# Properties predicted by machine learning for materials that may not exist (not first-principles results)

ML-r2SCAN+rVV10 predicts that amorphous B77Mg23 oxide (remark: a learned potential made the glass) has a mass density (ρ) of 2.21 g/cm³.